ML-r²SCAN+U predicts that the (2-1-112) surface of SrBa(SeO4)2 in R-3 has an energy of occupied surface states above the valence band maximum of 0.332 eV.
ML-r²SCAN+U gives a (100)-oriented tetragonal NiAlSbO6 surface in P42nm an energy of occupied surface states above the valence band maximum of 0.308 eV.
ML-r2SCAN meta-GGA predicts that a (001)-oriented monoclinic BaSbF7 surface in P21/m has an energy of occupied surface states above the valence band maximum of 0.297 eV.
ML-r2SCAN meta-GGA predicts that a (110)-oriented orthorhombic ZnBaSiS4 surface in Ama2 has an energy of occupied surface states above the valence band maximum of 0.451 eV.
ML-r2SCAN meta-GGA predicts that a (110)-oriented orthorhombic Gd2Li2Na2O5 surface in Cmcm has an energy of occupied surface states above the valence band maximum of 0.236 eV.
ML-r2SCAN meta-GGA gives the (0001) surface of Al4Zn3Sn3B2O18 in R-3 an energy of occupied surface states above the valence band maximum of 0.378 eV.
ML-r²SCAN+U predicts that the (1-10) surface of Tl3MnO3 in P-1 has an energy of occupied surface states above the valence band maximum of 0.159 eV.
ML-r2SCAN meta-GGA predicts that the (102) surface of LaY3Sc4O12 in Pm has an energy of occupied surface states above the valence band maximum of 0.349 eV.
ML-r2SCAN meta-GGA predicts that a (10-10)-oriented rhombohedral Cr3BiMn2Se8 surface in R-3m has an energy of occupied surface states above the valence band maximum of 0.201 eV.
ML-r2SCAN meta-GGA predicts that a (2-10)-oriented triclinic Mo8NiCa7O32 surface in P1 has an energy of occupied surface states above the valence band maximum of 0.259 eV.
ML-r2SCAN meta-GGA gives a (113)-oriented triclinic Sn9Al9Cs14CBr3O39 surface in P-1 an energy of occupied surface states above the valence band maximum of 0.67 eV.
ML-r2SCAN meta-GGA gives the (10-13) surface of SrCuO2 in P63/mmc an energy of occupied surface states above the valence band maximum of 0.212 eV.
ML-r2SCAN meta-GGA gives a (100)-oriented monoclinic CaLiBO3 surface in P21/c an energy of occupied surface states above the valence band maximum of 0.279 eV.
ML-r2SCAN meta-GGA predicts that a (110)-oriented orthorhombic Cu2SrO3 surface in Cmmm has an energy of occupied surface states above the valence band maximum of 0.150 eV.
ML-r2SCAN meta-GGA gives a (110)-oriented tetragonal RuMg2O4 surface in P4122 an energy of occupied surface states above the valence band maximum of 0.155 eV.
ML-r2SCAN meta-GGA gives the (021) surface of Ge5RuO12 in Cmmm an energy of occupied surface states above the valence band maximum of 0.284 eV.
ML-r²SCAN+rVV10 predicts that a (010)-oriented orthorhombic Mn2Hf2Sr4CsS11 surface in Cmc21 has an energy of occupied surface states above the valence band maximum of 0.387 eV.
ML-r2SCAN meta-GGA gives a (011)-oriented high-BaSi2O5 surface an energy of occupied surface states above the valence band maximum of 0.97 eV.
ML-r2SCAN meta-GGA predicts that a (110)-oriented cubic TiMg2S4 surface in Fd-3m has an energy of occupied surface states above the valence band maximum of 0.493 eV.
ML-r2SCAN meta-GGA predicts that a (010)-oriented orthorhombic BaGeO3 surface in Amm2 has an energy of occupied surface states above the valence band maximum of 0.303 eV.
ML-r2SCAN meta-GGA gives a (102)-oriented tetragonal CaBa3F8 surface in I4/mmm an energy of occupied surface states above the valence band maximum of 0.311 eV.
ML-r2SCAN meta-GGA gives the (001) surface of BaCa4Cu2N4 in P4/ncc an energy of occupied surface states above the valence band maximum of 0.142 eV.
ML-r²SCAN+rVV10 predicts that a (103)-oriented orthorhombic YCeLiS4 surface in Imma has an energy of occupied surface states above the valence band maximum of 0.294 eV.
ML-r2SCAN meta-GGA gives a (100)-oriented monoclinic VAlO4 surface in C2/m an energy of occupied surface states above the valence band maximum of 0.60 eV.
ML-r2SCAN meta-GGA predicts that a (01-1)-oriented triclinic Sc2Ba3O6 surface in P-1 has an energy of occupied surface states above the valence band maximum of 0.218 eV.
ML-r2SCAN meta-GGA predicts that a (001)-oriented triclinic Al2Be3Ba3Si5O19 surface in P-1 has an energy of occupied surface states above the valence band maximum of 0.65 eV.
ML-r²SCAN+rVV10 predicts that the (10-17) surface of Ba2TeS in R-3m has an energy of occupied surface states above the valence band maximum of 0.267 eV.
ML-r2SCAN meta-GGA gives a (11-26)-oriented rhombohedral CrO3 surface in R-3c an energy of occupied surface states above the valence band maximum of 0.238 eV.
ML-r2SCAN meta-GGA predicts that a (131)-oriented kagome-staircase V2Ni3O8 surface has an energy of occupied surface states above the valence band maximum of 0.282 eV.
ML-r2SCAN meta-GGA gives the (10-1) surface of Ni2MgMoO6 in P21/c an energy of occupied surface states above the valence band maximum of 0.312 eV.
ML-r2SCAN meta-GGA predicts that a (001)-oriented orthorhombic Sc2SiO4F2 surface in Pnma has an energy of occupied surface states above the valence band maximum of 0.79 eV.
ML-r2SCAN meta-GGA predicts that a (11-1)-oriented monoclinic HfMg2O4 surface in C2/m has an energy of occupied surface states above the valence band maximum of 0.250 eV.